Sc₂Ta₂AlH₅ (scandium tantalum aluminum hydride) (P6₃/mmc, #194) / ML-r2SCAN / B0 135 GPa
Ca₂₃PdZr₄O₃₂ (calcium palladium zirconium oxide) (Cmmm, #65) / ML-r2SCAN / B0 112 GPa
HgAs₂S₄ (P2₁/c, #14) / ML-r2SCAN / B0 18.7 GPa
TiFePd6 (P63/mmc) / ML-r2SCAN / B0 190 GPa
Cs₂ReH₆ (cesium rhenium hydride) (P3̄1m, #162) / ML-r2SCAN+rVV10 / B0 17.5 GPa
CsKCo₂B₈O₁₂F₆ (P2₁/c, #14) / ML-r2SCAN+U / B0 40.8 GPa
GaCo₁₅GeB₃ (Cm, #8) / ML-r2SCAN / B0 206 GPa
intermetallic Sc₄Ni₂Ru (R3̄m, #166) / ML-r2SCAN / B0 101 GPa
KEuS₂ (potassium europium sulfide) (R3̄m, #166) / ML-r2SCAN / B0 39.6 GPa
Zn3ScN3 (P63/mmc) / ML-r2SCAN / B0 169 GPa
V₃Se₅ (vanadium selenide) (P1, #1) / ML-r2SCAN / B0 54 GPa
Ir2Au3 (P4/nmm) / ML-r2SCAN / B0 201 GPa
Al₄In₆Ni₂₁Pt₃Au₂ (Pm, #6) / ML-r2SCAN+rVV10 / B0 180 GPa
LiCrV4O12 (C2/c) / ML-r2SCAN+U / B0 65 GPa
La6Ho6Co13Cu3Ge20 (P3m1) / ML-r2SCAN / B0 102 GPa
intermetallic La₂FeNiAl₄ (Amm2, #38) / ML-r2SCAN / B0 73 GPa